These calculated values have been blurred a little, so none is exact

[approximate hybrid DFT (HSE06)] InGaZnO4 in P2/m, interstitial F next to interstitial H, an ordered alloy (remark: F_i can rearrange into a lower defect): binding energy Eb for neutral pair from neutral constituents (isolated defects minus complex) = 2.81 eV
[approximate hybrid DFT (HSE06)] corundum (alumina), nearest-neighbor Cl_O–Zn_Al pair: binding energy Eb for neutral pair from neutral constituents (isolated defects minus complex) = 8.25 eV
[approximate hybrid DFT (HSE06)] hexagonal lanthanum oxide, nearest-neighbor Sr_La–V_La pair (remark: Sr_La–v_La(+1) can rearrange into a lower defect; the host may rearrange around Sr_La–v_La(+1); a lower state of Sr_La–v_La(+1) may be missing; the host may rearrange around Sr_La(+1); the host may rearrange around v_La(0)): binding energy Eb for Sr_La^1+ + V_La^0 -> (Sr_La-V_La)^1+ (isolated defects minus complex) = 1.32 eV
[approximate hybrid DFT (HSE06)] m-hafnium oxide, nearest-neighbor S_O–H_i pair (remark: a level of S_O–H_i may be missing): binding energy Eb for S_O^0 + H_i^1+ -> (S_O-H_i)^1+ (isolated defects minus complex) = 0.46 eV
[approximate hybrid DFT (HSE06)] β-Ga2O3 in C2/m, N on O's site next to a vacancy of Ga (remark: N_O–v_Ga can rearrange into a lower defect; v_Ga(+1) can rearrange into a lower defect; the host may rearrange around v_Ga(+1); v_Ga can rearrange into a lower defect): binding energy Eb for N_O^3+ + V_Ga^1+ -> (N_O-V_Ga)^4+ (isolated defects minus complex) = 6.98 eV
[approximate hybrid DFT (HSE06)] h-boron nitride in P63/mmc, no. 194, nearest-neighbor Al_B–V_B pair (remark: Al_B–v_B(-3) has rearranged away from the named sites; Al_B–v_B(-3) may not be converged; v_B(-3) may not be converged; v_B can rearrange into a lower defect): binding energy Eb for Al_B^0 + V_B^3- -> (Al_B-V_B)^3- (isolated defects minus complex) = 2.14 eV
[approximate hybrid DFT (HSE06)] silicon, nearest-neighbor As_Si–Se_Si pair: binding energy Eb for As_Si^1+ + Se_Si^0 + e⁻ -> (As_Si-Se_Si)^0 (isolated defects minus complex) = 0.91 eV
[approximate hybrid DFT (HSE06)] carbon in Fd-3m, no. 227, nearest-neighbor As_C–O_C pair: binding energy Eb for As_C^1+ + O_C^0 -> (As_C-O_C)^1+ (isolated defects minus complex) = 1.05 eV
[approximate hybrid DFT (HSE06)] 4H-silicon carbide in P63mc, no. 186, nearest-neighbor Ga_Si–Sc_Si pair: binding energy Eb for neutral pair from neutral constituents (isolated defects minus complex) = 0.68 eV
[approximate hybrid DFT (HSE06)] wurtzite GaN in P63mc, As on N's site next to As on N's site: binding energy Eb for Fermi energy at the valence band edge (isolated defects minus complex) = 1.41 eV
[approximate hybrid DFT (HSE06)] HfZrO4 in Pc, La on Hf's site next to Ti on Hf's site, an ordered alloy: binding energy Eb for neutral pair from neutral constituents (isolated defects minus complex) = 0.77 eV
[approximate hybrid DFT (HSE06)] monoclinic ZrO2 in P21/c, Si on Zr's site next to interstitial O: binding energy Eb for Si_Zr^0 + O_i^2- -> (Si_Zr-O_i)^2- (isolated defects minus complex) = 0.43 eV
[approximate hybrid DFT (HSE06)] bixbyite indium oxide in Ia-3, no. 206, nearest-neighbor Ge_In–F_i pair (remark: Ge_In–F_i can rearrange into a lower defect; F_i can rearrange into a lower defect): binding energy Eb for Ge_In^1+ + F_i^0 -> (Ge_In-F_i)^1+ (isolated defects minus complex) = 0.24 eV
[approximate hybrid DFT (HSE06)] α-quartz SiO2 in P3221, F on O's site next to interstitial F (remark: F_i can rearrange into a lower defect): binding energy Eb for F_O^1+ + F_i^1- -> (F_O-F_i)^0 (isolated defects minus complex) = 2.88 eV
[approximate hybrid DFT (HSE06)] gallium phosphide, nearest-neighbor Mg_Ga–N_P pair: binding energy Eb for neutral pair from neutral constituents (isolated defects minus complex) = 1.12 eV